This document contains no calculations or measurements, only machine-learned estimates of what each named method would give. Some random noise has been added.

At the ML-r2SCAN level, the interfacial dopant segregation energy for the Ru2Si/SiGe(110) heterointerface hosting W at an interstitial site (remark: an idealized interface) is -2.6 eV.
We report the ML-r2SCAN minimum segregation energy (interface minus semiconductor interior, at the most favourable site) for the Pd interstitial at the interface between amorphous HfO2 and Ge(001) (remark: an idealized interface; a learned potential made the glass) as about -0.4 eV.
The ML-r2SCAN segregation energy (dopant energy at the best interface site minus that inside the semiconductor) for one Al atom in an interstitial position at the buried interface of AuSn-covered Si(001) (remark: an idealized interface) is about -2.37 eV.
System: Sn at a site normally held by Si at the Rh2Ge (Co2Si type)/SiGe(001) interface (remark: an idealized interface); functional: ML-r2SCAN; energy of segregation (dopant at the optimal interface site minus dopant in the semiconductor): -0.58 eV.
